A fitted model's guesses for materials that may not exist (not calculations):

With ML-r²SCAN, we obtain for the Ge–O antisite pair in pyrite-type germanium dioxide (charge: 0) a site-exchange energy for two neighboring atoms of 11.3 eV. Calculations on H in an interstitial position in potassium lutetium sulfide (KLuS2) (space group R-3m, rhombohedral) with ML-HSE (remark: further charges may be stable) yield a (0/1−) defect level above the top of the valence band of 2.1 eV. Calculations on In0.5625Ga0.4375As/In0.3125Al0.1875Ga0.5As on GaAs(001) with ML-HSE06 + spin-orbit coupling (remark: this method failed a lab check) yield a CBM of In0.3125Al0.1875Ga0.5As relative to In0.5625Ga0.4375As of 0.3 eV. Calculations on CsAgZn12S14 (space group Cc, monoclinic) with ML-r2SCANh yield a predicted band gap Eg of 0.8 eV.